Surrogate-model predictions

β-Ga2O3, O vacancy next to an extra, interstitial Co atom | surrogate HSE06 | binding energy (positive if they attract) (v_O(+2) + Co_i(+1) → v_O–Co_i(+3)): -0.48 eV
cubic In2O3, nearest-neighbour pair of interstitial Mn and the Ge_In substitutional defect | ML-predicted HSE06 | binding energy (positive if they attract) (between neutral defects): 0.29 eV
α-Al2O3, Sn in place of one Al atom beside a C_Al substitution | surrogate HSE06 (remark: shallow levels aren't counted) | E(-2/-3) − E_VBM: 6.14 eV
zinc-blende AlAs, first-neighbour pair formed by substitutional In on the Al site and interstitial C | estimated HSE06 | binding energy (positive if they attract) (In_Al(0) + C_i(+1) → In_Al–C_i(+1)): 0.19 eV
baddeleyite-type HfO2, Nb on the Hf site next to a Cu_i interstitial | ML-predicted HSE06 | fixed-charge binding energy (q = 0): 0.75 eV
HfZrO4 (space group Pc), Sb_Zr-Sc_Hf complex, an ordered alloy | surrogate HSE06 (remark: shallow levels aren't counted) | 0/-2 ionization level above the VBM: 4.06 eV
rhombohedral LaAlO3, As on O's site next to N on O's site | ML-predicted HSE06 (remark: shallow levels aren't counted) | +6/+4 level relative to the VBM: 0.79 eV
SnO2 (space group P42/mnm), interstitial Ta diffusion, rutile, charge +4 | surrogate r2SCAN | migration barrier: 1.3 eV